Compound & Symmetry & Functional & High-frequency dielectric constant ε$_{∞}$ (r2SCAN) \\
\hline
BeGeO$_{3}$ & No. 39 & ML-DFT-r2SCAN & 2.85 \\